At the ML-r²SCAN level, an Al1 N12 Ta11(11-20) slab (space group R32) shows a surface energy σ of 2.81 J/m2. At the ML-r²SCAN level, an Al1 Ba2 O6 Zn1(211) slab (space group Fm-3m) shows a surface energy σ of 0.58 J/m2. According to ML-r2SCAN+rVV10, an Al2 Cl8 Cs1 Na1(0001) slab (space group R-3) has a surface energy σ of 0.13 J/m2. According to ML-r²SCAN, a corundum-type Rh2O3(11-26) slab has a surface energy σ of 1.94 J/m2. According to ML-r²SCAN, a La7 Pt5(001) slab (space group C2/m) has a surface energy σ of 0.70 J/m2. At the ML-r2SCAN+rVV10 level, an In1 Te4 Y2(100) slab (space group C2/m) shows a surface energy σ of 0.28 J/m2. According to ML-r²SCAN, a Si3 Ta1 W4(101) slab (space group I4/mcm) has a surface energy σ of 2.40 J/m2. At the ML-r²SCAN level, the (110) surface of Ca5ZnO6 (space group C2/m) shows a surface energy σ of 0.97 J/m2. At the ML-r²SCAN level, a Ni4 P2 Y1(100) slab (space group P42/mnm) shows a surface energy σ of 1.93 J/m2. At the ML-r²SCAN level, a Ge7 Ta10(2-1-11) slab (space group P-31m) shows a surface energy σ of 1.85 J/m2. At the ML-r2SCAN+rVV10 level, an O6 Po1 Ti2(201) slab (space group Pnma) shows a surface energy σ of 1.02 J/m2. According to ML-DFT-LDA, the (110) surface of V3In (space group Cmcm) has a surface energy σ of 1.92 J/m2.